Learned estimates of DFT results for possibly hypothetical materials:

ML-r2SCAN+rVV10 run on Sn9Ni2MnY6 (Cmmm) finished: predicted E_gap = 0.00 eV
ML-r2SCAN with HSE06 band edges run on Au5Sn on AlN(10-10) (remark: this method failed a lab check) finished: n-SBH = 2.84 eV
ML-r2SCAN meta-GGA run on (101)-oriented Ir2V2Y surface (I4/mmm) finished: surface energy σ = 2.21 J m-2
an ML model of the study of a defect (r2SCAN, against HSE06's band edges) run on Ti3Pr2O9 (Pnma), Ti_i defect (remark: further charges may be stable) finished: defect formation energy E_f (EF at midgap, most favorable chemical potentials) = -2.72 eV